Estimated by a model fitted to DFT

According to estimated r²SCAN+rVV10, Ti(0001)/anatase-structured TiO2(001) (remark: this method failed a lab check: a work of adhesion's change between two substrates) has a work of separation W_sep of 3.25 J m-2.
At the estimated r²SCAN+rVV10 level, hexagonal Os(10-11) covered by TiSi2(001) [Cmcm] shows a work of separation W_sep of 4.97 J m-2.
According to estimated r²SCAN+rVV10, orthorhombic Rb2PtS2(011) covered by tetragonal Cr5B3(112) (remark: this method failed a lab check: work of separation) has a work of separation W_sep of 1.5 J m-2.
According to estimated r²SCAN+rVV10, rhombohedral MgCO3(10-14) covered by orthorhombic MgTi2O5(001) has a work of separation W_sep of 0.93 J m-2.
According to estimated r²SCAN+rVV10, cubic KZnF3(110) covered by cubic CdTe(110) has a work of separation W_sep of 0.32 J m-2.
According to estimated r²SCAN+rVV10, Fd-3m YIr2(111) on Fm-3m YH2(111) has a work of separation W_sep of 2.36 J m-2.
According to estimated r²SCAN+rVV10, hexagonal SrPd5(10-10) covered by orthorhombic FeB(001) has a work of separation W_sep of 3.78 J m-2.
According to estimated r²SCAN+rVV10, hexagonal ThIr5(10-10) covered by tetragonal Sn(101) has a work of separation W_sep of 3.09 J m-2.